Estimates for ideal, clean interfaces

Crystal & Method & Remark & Work of separation [J/m²] \\
\hline
tantalum triselenide (10$\bar{2}$) deposited on LaPb$_3$(110) & surrogate r²SCAN+rVV10 & - & 1.27 \\
LaZn(100) deposited on Y$_3$TaO$_7$(010) & surrogate r²SCAN+rVV10 & this method failed a lab check: work of separation & 1.42 \\
cubic lanthanum(111) deposited on tetragonal hafnium oxide (101) & surrogate r²SCAN+rVV10 & this method failed a lab check: work of separation & 1.77 \\
nickel monoboride (010) deposited on molybdenum mononitride (10$\bar{1}$0) & surrogate r²SCAN+rVV10 & - & 3.02 \\
Ta$_3$B$_2$(110) deposited on FeAl$_3$Si$_2$(110) & surrogate r²SCAN+rVV10 & - & 3.97 \\
dysprosium dihydride (111) deposited on NbIr$_3$(111) & surrogate r²SCAN+rVV10 & - & 3.13 \\
CuAu(101) deposited on YPd$_3$(100) & surrogate r²SCAN+rVV10 & - & 2.89 \\
P63/mmc Ho(0001) on I41/amd ThSiO4(100) & surrogate r²SCAN+rVV10 & this method failed a lab check: work of separation & 1.8 \\
diplatinum silicide (101) deposited on vanadium monoboride (010) & surrogate r²SCAN+rVV10 & - & 3.83 \\
Zr$_5$Al$_3$C(10$\bar{1}$1) deposited on calcium(111) & surrogate r²SCAN+rVV10 & - & 1.83 \\
bismuth(0001) deposited on SrPd$_5$(0001) & surrogate r²SCAN+rVV10 & - & 2.25 \\
Pm-3m TmIn3(110) on P63/mmc Ho(0001) & surrogate r²SCAN+rVV10 & - & 2.61 \\
nickel(II) sulfide (11$\bar{2}$0) deposited on barium metasilicate (001) & surrogate r²SCAN+rVV10 & this method failed a lab check: work of separation & 0.55 \\
SrHg(111) deposited on cobalt disilicide (111) & surrogate r²SCAN+rVV10 & - & 1.76 \\
AlTi$_4$N$_3$(0001) deposited on rhodium monotelluride (10$\bar{1}$1) & surrogate r²SCAN+rVV10 & - & 3.94 \\
I-4 Ni3P(101) on I-42d AgAlS2(110) & surrogate r²SCAN+rVV10 & this method failed a lab check: work of separation & 1.32 \\
FeCo(110) deposited on chromium tetraboride (101) & surrogate r²SCAN+rVV10 & - & 4.3 \\
niobium digermanide (10$\bar{1}$1) deposited on rhombohedral alumina(11$\bar{2}$3) & surrogate r²SCAN+rVV10 & this method failed a lab check: work of separation & 1.62 \\
indium monotelluride (111) deposited on Bi$_4$Te$_3$(10$\bar{1}$4) & surrogate r²SCAN+rVV10 & this method failed a lab check: work of separation & 0.8 \\
ditantalum boride (001) deposited on Ti$_2$GaN(0001) & surrogate r²SCAN+rVV10 & - & 5.33 \\
yttrium(0001) on a molybdenum mononitride (0001) (δ-MoN type) substrate & surrogate r²SCAN+rVV10 & this method has passed no lab check, and failed one on pairs that react & 4.48 \\
LaGa$_2$(0001) deposited on magnesium sulfide (100) & surrogate r²SCAN+rVV10 & this method failed a lab check: work of separation & 1.14 \\
PtCoO$_2$(01$\bar{1}$2) deposited on SrAg$_5$(10$\bar{1}$0) & surrogate r²SCAN+rVV10 & - & 2.08 \\
Cu$_3$Au(100) deposited on Co$_2$FeGa(100) & surrogate r²SCAN+rVV10 & - & 3.56 \\